Estimated by a model fitted to DFT

Calculations on the Ti_Si-Co_i complex in 4H-SiC with ML-estimated HSE06 (remark: shallow levels aren't counted) yield a position of the 0/-1 level above the VBM of 2.78 eV.